# Learned estimates of DFT results for real and hypothetical materials (not simulated directly)

Q: What does an ML model of a learned potential give for germanium-arsenic-tellurium glass (17 at.% Ge, 17 at.% As and 66 at.% Te)?
A: The density is 5.28 g/cc.

Task: estimate the ML model of a learned potential result for Si₃₁.₁Ga₅.₁O₅₁.₇N₁₂.₁ glass.
Answer: density 2.60 g/cc

Q: What does an ML model of a learned potential give for gallium-germanium-antimony-sulfur glass (10 at.% Ga, 12 at.% Ge, 23 at.% Sb and 55 at.% S)?
A: The density is 3.87 g/cc.

Q: What does an ML model of a learned potential give for germanium-silicon-tellurium-selenium glass (35 at.% Ge, 10 at.% Si, 31 at.% Te and 24 at.% Se)?
A: The density is 4.67 g/cc.

Task: estimate the ML model of a learned potential result for Si₂₇.₇La₇.₂Al₃O₄₄.₇N₁₇.₄ glass.
Answer: density 3.45 g/cc

Task: estimate the ML model of a learned potential result for arsenic-antimony-sulfur glass (58 at.% As, 10 at.% Sb and 32 at.% S).
Answer: density 3.97 g/cc

Q: What does an ML model of a learned potential give for germanium-silicon-antimony-selenium-sulfur glass (29 at.% Ge, 9 at.% Si, 7 at.% Sb, 15 at.% Se and 40 at.% S)?
A: The density is 3.44 g/cc.

Q: What does an ML model of a learned potential give for germanium-tellurium glass (22 at.% Ge and 78 at.% Te)?
A: The density is 5.37 g/cc.

Task: estimate the ML model of a learned potential result for amorphous Si15Te85.
Answer: density 5.14 g/cc

Task: estimate the ML model of a learned potential result for Si-Sr-Zn-Y-O glass (cation ratio Si:Sr:Zn:Y = 43:32:13:12).
Answer: density 3.69 g/cc

Q: What does an ML model of a learned potential give for Al-doped GeO₂ glass (9 cation % Al)?
A: The density is 3.11 g/cc.

Task: estimate the ML model of a learned potential result for Al₁₃.₃Si₁₃.₃Ta₇.₈Y₄.₇O₃₆.₅N₂₄.₄ glass.
Answer: density 4.57 g/cc

Q: What does an ML model of a learned potential give for As₃S₂ glass?
A: The density is 3.47 g/cc.

Q: What does an ML model of a learned potential give for a-Mg0.57Si0.43O0.84N0.39?
A: The density is 2.82 g/cc.

Task: estimate the ML model of a learned potential result for Si₁₈.₈Y₁₅.₈Ti₃O₅₃.₁N₉.₄ glass.
Answer: density 3.81 g/cc

Task: estimate the ML model of a learned potential result for silicon-tellurium glass (34 at.% Si and 66 at.% Te).
Answer: density 4.22 g/cc

Task: estimate the ML model of a learned potential result for gallium-silicon glass (55 at.% Ga and 45 at.% Si).
Answer: density 4.24 g/cc

Task: estimate the ML model of a learned potential result for amorphous Al60As40 oxide.
Answer: density 3.30 g/cc

Task: estimate the ML model of a learned potential result for amorphous Se86Sc9Ti3Ta2 oxynitride with 37% N.
Answer: density 3.91 g/cc

Task: estimate the ML model of a learned potential result for Si-Y-Al-O glass (cation ratio Si:Y:Al = 64:18:18).
Answer: density 2.82 g/cc

Task: estimate the ML model of a learned potential result for glassy gold-gallium-germanium-silicon (57 at.% Au, 9 at.% Ga, 9 at.% Ge and 25 at.% Si).
Answer: density 5.12 g/cc

Q: What does an ML model of a learned potential give for amorphous As39Ta35Al26 oxide?
A: The density is 4.66 g/cc.

Q: What does an ML model of a learned potential give for amorphous Sc97Al3 oxide?
A: The density is 3.83 g/cc.

Q: What does an ML model of a learned potential give for (Al₀.₇₉La₀.₂₁)₂O₃ glass?
A: The density is 3.85 g/cc.